# Estimates from a network trained on simulations (not first-principles results)

Q: What does ML-r²SCAN+rVV10 give for monolayer germanium monosulfide on a niobium disulfide electrode?
A: The unrelaxed work of adhesion is 0.40 J/m^2.

Q: What does ML-r²SCAN+rVV10 give for monolayer Bi2Se3 on Ta2Se?
A: The unrelaxed work of adhesion is 0.33 J/m^2.

Task: estimate the ML-r²SCAN+rVV10 result for monolayer hafnium disulfide on a hafnium(0001) electrode.
Answer: unrelaxed work of adhesion 2.71 J/m^2

Task: estimate the ML-r²SCAN+rVV10 result for monolayer molybdenum disulfide on a nickel disilicide (111) electrode.
Answer: unrelaxed work of adhesion 0.37 J/m^2

Task: estimate the ML-r²SCAN+rVV10 result for monolayer phosphorene on a niobium carbide (100) electrode.
Answer: unrelaxed work of adhesion 0.92 J/m^2

Task: estimate the ML-r²SCAN+rVV10 result for monolayer Bi2Se3 on 1T-TaS2.
Answer: unrelaxed work of adhesion 0.27 J/m^2

Q: What does ML-r²SCAN+rVV10 give for monolayer MoSi2N4 on graphite?
A: The unrelaxed work of adhesion is 0.35 J/m^2.

Q: What does ML-r²SCAN+rVV10 give for monolayer arsenene on Mo(110)?
A: The unrelaxed work of adhesion is 2.06 J/m^2.

Q: What does ML-r²SCAN+rVV10 give for monolayer hafnium disulfide on a zirconium silicon selenide electrode?
A: The unrelaxed work of adhesion is 0.25 J/m^2.

Task: estimate the ML-r²SCAN+rVV10 result for monolayer ZrS3 on HfN(100).
Answer: unrelaxed work of adhesion 3.63 J/m^2

Task: estimate the ML-r²SCAN+rVV10 result for monolayer gallium selenide on an AuIn2(111) electrode.
Answer: unrelaxed work of adhesion 0.30 J/m^2

Q: What does ML-r²SCAN+rVV10 give for monolayer tin monoxide on a niobium nitride (100) electrode?
A: The unrelaxed work of adhesion is 1.16 J/m^2.